Li_Ca in monoclinic ordered Ca3BiAs0.5P0.5 (P21/c) was studied in ML-DD-RSH-CAM (remark: further charges may be stable), where its ε(0/−) − Ev equals 0.20 eV.
Within ML-r2SCAN with HSE06 band edges, Na_Ba in monoclinic Y4BaSi5O17 (P21/m) (remark: further charges may be stable) is found to have an ε(0/−) − Ev of 1.57 eV.
Within ML-r2SCAN with HSE06 band edges, N_O in monoclinic RuNiLa2O6 (P21/c) (remark: further charges may be stable) is found to have an ε(0/−) − Ev of 1.01 eV.
P_Si in hexagonal SiC (P63mc) was studied in ML-DFT-HSE06 (remark: further charges may be stable), where its ε(0/−) − Ev equals 3.22 eV.
Ag_Cd in cubic BeCd3S4 (P-43m) was studied in ML-r2SCAN with HSE06 band edges (remark: further charges may be stable), where its ε(0/−) − Ev equals 0.98 eV.
Within ML-r2SCAN with HSE06 band edges, Nb_Si in monoclinic ordered CdSiAs0.5P1.5 (C2) (remark: further charges may be stable) is found to have an ε(0/−) − Ev of 1.55 eV.
Within ML-DFT-HSE06, interstitial Au in Sr2CuO2Br (R-3m) (remark: further charges may be stable) is found to have an ε(0/−) − Ev of 2.76 eV.
Na vacancy in Na2CdO2 (I4/mmm) was studied in ML-r2SCAN with HSE06 band edges (remark: further charges may be stable), where its ε(0/−) − Ev equals 0.98 eV.
Within ML-r2SCAN+rVV10 with HSE06 band edges, V_O in triclinic Ti4Ga2O11 (P-1) (remark: further charges may be stable) is found to have an ε(0/−) − Ev of 3.74 eV.
Within ML-r2SCAN with HSE06 band edges, interstitial F in Ca4Ge2O7F2 (P21/c) (remark: further charges may be stable) is found to have an ε(0/−) − Ev of 1.66 eV.
Within ML-r2SCAN with HSE06 band edges, Co_W in monoclinic WRb2O4 (C2/m) (remark: further charges may be stable) is found to have an ε(0/−) − Ev of 3.25 eV.
Within ML-DFT-HSE06, interstitial Te in BaAuPuTe3 (Cmcm) (remark: further charges may be stable) is found to have an ε(0/−) − Ev of 0.88 eV.